According to ML-r2SCAN meta-GGA, CsTlSeO4 (R3m) has an electron band mass of 0.94 m_0. At the ML-r2SCAN meta-GGA level, ZnCOH2S2 (I-42d) shows an electron band mass of 1.32 m_0. At the ML-r2SCAN meta-GGA level, CsCeY2Lu2ZnS9 (P-1) shows an electron band mass of 1.38 m_0. At the ML-r²SCAN+rVV10 level, SrC4H4O6·H2O (P2_1) shows an electron band mass of 5.3 m_0.